Surrogate-model predictions

## litharge-type SnO, B_Sn-Y_Sn complex
ML-predicted HSE06 results
pair binding energy (B_Sn(-1) + Y_Sn(+1) → B_Sn–Y_Sn(0)): 0.57 eV